About these data: all values are estimated by a machine-learned model of the named method and are neither calculated nor measured. Some random noise has been added.

The value we adopt for the ML-DFT (r2SCAN) relaxed separation energy per unit area of the Ba (110)/B-terminated VB2 (0001) (aluminium diboride structure) boundary decorated with 2.0 atoms of N per square nanometre (remark: not checked against measurements) is about 2.0 J m-2.
In the ML-DFT (r2SCAN) description of the Ba (110)/LaB6 (111) (calcium hexaboride structure) interface with 2.12 ML of B (remark: not checked against measurements), the film-substrate work of separation (including relaxation, with the impurity remaining on the surface where it is more stable) is 2.0 J m-2.
Next is the interface between Ag (001) and WSi2 (001) (molybdenum disilicide structure) containing a sheet density of 2.2e14 B atoms per cm² (remark: this method has passed no lab check, and failed one on pairs that react), where ML-r2SCAN+rVV10 puts the work of separation at 2.0 J m-2.
Turning to Cu (111) on TiO2 (110) (rutile structure) with 1.2e15 B atoms per square centimetre between them (remark: this method failed a lab check: a work of adhesion's change between two substrates), the ML-r2SCAN+rVV10 relaxed work of separation (impurity left on the energetically preferred surface) amounts to about 1.05 J m-2.
Evaluating the film-substrate work of separation (including relaxation, with the impurity remaining on the surface where it is more stable) for Al-terminated Ti2AlC (0001) (211 MAX structure) coated with Ca (111), with 1.29 ML of F at the boundary (remark: not checked against measurements) with ML-DFT (r2SCAN) gives 0.9 J m-2.
When Os (0001)/B-terminated NbB2 (0001) (aluminium diboride structure) with C at a coverage of 0.56 ML between film and substrate (remark: this method has passed no lab check, and failed one on pairs that react) is treated with ML-r2SCAN+rVV10, the relaxed separation work is about 3.3 J m-2.
For reference, the ML-r2SCAN+rVV10 separation energy per unit area (after relaxation, impurity kept on the side that minimizes the energy) for Ta (110) on TiSi2 (010) (C54 structure) with an amount of H equivalent to 0.46 ML where the two meet (remark: this method has passed no lab check, and failed one on pairs that react) is about 3.8 J m-2.
Checked the ML-DFT (r2SCAN) work of separation after relaxation for Rh (111)/LiNbO3 (11-20) (lithium niobate structure) with S at 1/3 monolayer coverage between film and substrate (remark: not checked against measurements) and got 0.01 J m-2.
With exchange and correlation described by ML-DFT (r2SCAN), the work of separation (relaxed, with the impurity staying on whichever surface gives the lower energy) for In (101)/Al-terminated AlB2 (0001) (aluminium diboride structure) with N at an areal density of 5.7 nm^-2 between film and substrate (remark: not checked against measurements) is 0.8 J m-2.
Result for HfC (001) (rock salt structure) covered first with a sheet density of 7.5e14 Cr atoms per cm² and then with Ti (0001) (remark: this method has passed no lab check, and failed one on pairs that react), ML-r2SCAN+rVV10 level, separation energy per unit area (after relaxation, impurity kept on the side that minimizes the energy): 4.39 J m-2.
If ML-DFT (r2SCAN) is used for Bi (0001)/WO3 (-101) (monoclinic tungsten trioxide structure) with B at 9.7 atoms per nm² between film and substrate (remark: not checked against measurements), the resulting work of separation is 0.0 J m-2.
For Sb (0001) deposited over Mn at a coverage of 1.86 ML on Sr-terminated SrMoO3 (001) (cubic perovskite structure) (remark: not checked against measurements), the interfacial work of separation (both surfaces relaxed, impurity retained by the one that binds it more strongly) expected from ML-DFT (r2SCAN) is about 0.9 J m-2.
Evaluating the work of separation after relaxation for Ti-terminated Ti5Si3 (0001) (Mn5Si3 structure) coated with In (101), with 2.1e14 atoms/cm² of S at the boundary (remark: this method has passed no lab check, and failed one on pairs that react) with ML-r2SCAN+rVV10 gives about 1.8 J m-2.
Here the relaxed work of adhesion for an interface holding F at a coverage of 1/4 ML between Mo (110) and NbB (010) (CrB structure) (remark: not checked against measurements) is given by ML-DFT (r2SCAN) as about 2.84 J m-2.
[ML-DFT (r2SCAN)] The relaxed film-substrate work of separation for the Pd (111)/PtCoO2 (11-20) (delafossite structure) junction incorporating an amount of Si equivalent to 0.28 ML (remark: not checked against measurements) is about 2.6 J m-2.
We report the ML-r2SCAN+rVV10 relaxed adhesion energy (work per area to split the interface, minimized over which surface keeps the impurity) for the Sb (0001)-on-B-terminated ZrB2 (0001) (aluminium diboride structure) interface carrying 6.7 N atoms per square nanometre (remark: this method has passed no lab check, and failed one on pairs that react) as about 0.3 J m-2.
Applied to TiSi2 (010) (C49 structure) covered first with 3.2e14 Si atoms per square centimetre and then with CuAu (101) (remark: not checked against measurements), ML-DFT (r2SCAN) gives the relaxed work of adhesion as about 2.1 J m-2.
Within the ML-DFT (r2SCAN) approximation, the relaxed interfacial work of separation for NiAl (110) bonded to LiAlO2 (100) (γ-LiAlO2 structure) with an amount of S equivalent to 0.55 ML in between (remark: not checked against measurements) takes the value about 0.31 J m-2.
